{"formula": "Rb10CdTe4Pb2S4", "sg": "P-1", "xc": "ML-r2SCAN + spin-orbit coupling", "valence-band spin splitting [meV]": 0.00}